These calculated values have been blurred a little, so none is exact

approximate HSE run on 4H-carborundum in P63mc, interstitial C neighboring a Cl dopant on a C site (remark: Cl_C–C_i(-1) has rearranged away from the named sites) finished: Eb (positive if bound) for Cl_C[0] + C_i[−] -> (Cl_C–C_i)[−] = 3.39 eV
approximate HSE run on hafnium dioxide in Pca21, Ti dopant on a Hf site neighboring a N dopant on an O site finished: Eb (positive if bound) for N_O[−] + Ti_Hf[0] -> (N_O–Ti_Hf)[−] = 0.3 eV
approximate HSE run on gallium(III) arsenide, Te dopant on an As site neighboring a Cu dopant on a Ga site finished: Eb (positive if bound) for neutral pair from neutral constituents = 2.32 eV
approximate HSE run on beta-gallia, Ge dopant on a Ga site neighboring a C dopant on an O site (remark: the host may rearrange around C_O–Ge_Ga(+7); C_O–Ge_Ga(+7) may not be converged; C_O(+5) may not be converged) finished: Eb (positive if bound) for Fermi level at the host's own trapped hole's level = -0.67 eV
approximate HSE run on gallium(III) nitride, B dopant on a Ga site neighboring an Al dopant on a Ga site finished: Eb (positive if bound) for Al_Ga[0] + B_Ga[0] -> (Al_Ga–B_Ga)[0] = 0.33 eV
approximate HSE run on monoclinic ZrO2 in P21/c, Al on Zr's site next to interstitial H finished: Eb (positive if bound) for Fermi energy at mid-gap = 0.75 eV
approximate HSE run on α-quartz silicon dioxide in P3221, Ge dopant on a Si site neighboring a F dopant on an O site (remark: the host may rearrange around F_O(0)) finished: Eb (positive if bound) for F_O[0] + Ge_Si[0] -> (F_O–Ge_Si)[0] = 1.72 eV
approximate HSE run on bixbyite indium sesquioxide in Ia-3, In-site vacancy neighboring a Zn dopant on an In site (remark: the host may rearrange around Zn_In–v_In(+2); the host may rearrange around Zn_In(+1); v_In(+2) can rearrange into a lower defect; the host may rearrange around v_In(+2)) finished: Eb (positive if bound) for Fermi level at the host's own trapped hole's level = 1.18 eV